None of the values below was calculated or measured; each is a machine-learned estimate of what the named method would yield. Some random noise has been added.

In this work, the pair binding energy for neutral defects (energy released on pairing) for Br on S's site next to Sn on Mo's site in 2H-MoS2 (P63/mmc) at the ML-estimated DFT-HSE06 level is about 1.66 eV.
Here the binding energy of the complex (positive = bound) for neutral pair from neutral constituents for the Hf–Ag complex (Hf_i–Ag_i) in θ-Al2O3 (C2/m, no. 12) is given by ML-estimated DFT-HSE06 as -0.3 eV.
The entry for HfW2 (relaxed from COD 1538989) on Si(110) with an interstitial sulfur atom at the interface (remark: an idealized interface) records the ML-estimated DFT-r2SCAN interface segregation energy (lowest-energy interface site minus semiconductor bulk site) as -3.2 eV.
Note on Re on Ge's site next to Re on Ge's site in diamond-cubic Ge (Fd-3m): association energy (neutral defects, positive if bound) with ML-estimated DFT-HSE06 is 1.71 eV.
